ML-r²SCAN+rVV10 with HSE06 band edges gives the Ge vacancy in K6ZnHg2Ge2Te6S4 (C2) (remark: further charges may be stable) a (0/1-) level relative to the valence band maximum of 1.43 eV.
ML-r²SCAN+rVV10 gives the (0 3 1) surface plane of ordered In0.5Ga0.5Cu5Te4 (P-1) an E_vac − E_F of 4.83 eV.